Formula, Space group, Method, Static dielectric constant
LaAs3F12, "R-3c, #167", ML-r²SCAN, 7.0
Lu10Zr4O23, "C2/m, #12", ML-r2SCAN0, 13.5